rhombohedral Zr$_{4}$C$_{2}$Pt (R$\bar{3}$m, #166) | ML-DFT-r2SCAN | reflectivity at the dip wavelength 36.0 %
orthorhombic MoPd$_{2}$Ge$_{3}$ (Pmc2$_{1}$, #26) | ML-DFT-r2SCAN | reflectivity at the dip wavelength 46.8 %
Pd5TeO4 (C2/m) | ML-DFT-r2SCAN | reflectivity at the dip wavelength 32.8 %
Zr2CuPd5 (Pbam) | ML-DFT-r2SCAN | reflectivity at the dip wavelength 53.4 %
Sc2Mg2AgHg2Zn (P-4m2) | ML-DFT-r2SCAN | reflectivity at the dip wavelength 43.3 %
hexagonal La$_{5}$Bi$_{3}$ (P6$_{3}$/mcm, #193) | ML-r2SCAN+rVV10 | reflectivity at the dip wavelength 35.0 %
rhombohedral BaMg$_{4}$AuAl$_{2}$ (R$\bar{3}$m, #166) | ML-DFT-r2SCAN | reflectivity at the dip wavelength 62.4 %
orthorhombic Hf$_{2}$MnCo$_{2}$ (Immm, #71) | ML-DFT-r2SCAN | reflectivity at the dip wavelength 52.2 %